Surrogate-model predictions

R-3m LiPb(10-11) on R-3c AlF3(01-12) was studied in ML-estimated r2SCAN+rVV10 (remark: this method failed a lab check: work of separation), where its work of separation (WoS) equals 0.76 J/m2.
AgMg(110) on Ni2Si(100) (Co2Si structure) was studied in ML-estimated r2SCAN+rVV10 (remark: this method has passed no lab check, and failed one on pairs that react), where its interfacial cleavage energy equals 2.51 J/m2.
Within ML-estimated r2SCAN+rVV10, the interface between Al(111) and PbWO4(101) (scheelite structure) (remark: this method failed a lab check: a work of adhesion's change between two substrates) is found to have an interfacial cleavage energy of 0.72 J/m2.
Within ML-estimated r2SCAN+rVV10, BeS(111)B/Ge4As2Te7(0001) is found to have a work of separation (WoS) of 0.37 J/m2.